Machine-learning estimates for materials that may not exist (not simulated directly):

Formula  Functional  Interface energy E_int [J m⁻²]
TaPd3/InP (001) Schottky contact  ML-r2SCAN meta-GGA  0.4
Zr6FeAl2/ZnO (10-10) Schottky contact  ML-r2SCAN meta-GGA  -3.3
HfGe2/AlSb (110) Schottky contact  ML-r2SCAN meta-GGA  0.9
ZrAl3/GaN (10-10) Schottky contact  ML-r2SCAN meta-GGA  0.9
Zr3Si2 on ZnO(000-1)  ML-r2SCAN meta-GGA  -3.3
Ta2C/AlAs (001) Schottky contact  ML-r2SCAN meta-GGA  1.5
EuSi2 on Ge(111)  ML-r2SCAN meta-GGA  -0.1
Zr5Si3/β-Ga2O3 (001) Schottky contact  ML-r2SCAN meta-GGA  -2.0
ScB2 on O-terminated diamond(110)  ML-r2SCAN meta-GGA  -3.7
ZrRu on In2AsP(001)  ML-r2SCAN meta-GGA  0.2
ZrOs on O-terminated diamond(110)  ML-r2SCAN meta-GGA  -2.6
Rh2Si/F-terminated diamond (001) Schottky contact  ML-r2SCAN meta-GGA  -2.4
WC/BeTe (001) Schottky contact  ML-r2SCAN meta-GGA  2.8
Sc2Sb/SiGe (110) Schottky contact  ML-r2SCAN meta-GGA  0.0
HfGa2/InP (001) Schottky contact  ML-r2SCAN meta-GGA  0.5
RhSi/InAlAs2 (110) Schottky contact  ML-r2SCAN meta-GGA  1.2